A fitted model's guesses for real and hypothetical materials.

Hf2AlSn2 (Immm), (011) surface by ML-r²SCAN -> work function 4.28 eV
Gd14BeNi10Ir14 (F222, No. 22) by ML-r²SCAN -> estimated band gap 0.00 eV
K2WBr4F2 (C2/m, No. 12) by ML-r2SCAN+U+rVV10 and HSE06 -> static permittivity 6.16
CrCo4Se8 (C2/m, No. 12) by ML-r²SCAN -> bulk modulus 70 GPa
Ca4NiTi2N7 (I4mm) by ML-r²SCAN -> shear modulus 58 GPa
Y5Sn3Te (P6_3/mcm, No. 193) by ML-r²SCAN -> bulk modulus 67 GPa
WB/6H-SiC(0001) interface by ML-r²SCAN -> interface energy 2.39 J/m²
Lu8Zr7N6(0001) surface (R-3m, No. 166) by ML-r²SCAN -> work function 4.16 eV
WS2 monolayer with an a-Ga2Mg2O5 overlayer by ML-r2SCAN with hybrid band edges (remark: a learned potential made the glass; this method failed a lab check) -> electron barrier 1.26 eV
rhombohedral LaAlO3(0001)/hexagonal Zn(0001) interface by ML-r2SCAN+rVV10 (remark: this method failed a lab check) -> work of separation 0.82 J/m²
YC2 on AlSb(001) by ML-r²SCAN -> interface energy -0.02 J/m²
crystalline TaWN2 on amorphous HfO2 with 7 O/nm² between them by ML-r²SCAN (remark: a learned potential made the glass) -> unrelaxed work of separation 4.32 J/m²
TaV2Sb (P42/mmc), (101) surface by ML-r²SCAN -> work function 4.08 eV
IrBiSb (P4_12_12, No. 92), Se_{Sb} defect by ML-r2SCAN with HSE06 band edges (remark: further charges may be stable) -> transition level above valence band (0/-1) 0.59 eV
glassy Ga24In21Ge31Te24 (at.%) by ML-r2SCAN with HSE06's shift (remark: a learned potential made the glass; this method failed a lab check) -> estimated Tauc gap 0.34 eV
Ga3Ag on an a-ZrO2 substrate, with 4.5 O/nm² at the interface by ML-r²SCAN (remark: a learned potential made the glass; this method failed a lab check) -> effective work function 4.36 eV